- amorphous Zr41Nb35Al24 oxynitride with 27% N: ML-r2SCAN+rVV10 (remark: a learned potential made the glass) Young's modulus E 141 GPa
- HoRhSb in Pnma: ML-r2SCAN modulus of elasticity in shear 50 GPa